LaSi2/diamond(110) interface | ML-DFT (r2SCAN) | interface energy 3.53 J/m²
V3Pd/O-terminated diamond(110) interface | ML-DFT (r2SCAN) | interface energy -3.51 J/m²
VNi2Ga/AlGaAs2(001) interface | ML-DFT (r2SCAN) | interface energy 0.79 J/m²
YCu2/InAlP2(001) interface | ML-DFT (r2SCAN) | interface energy -1.07 J/m²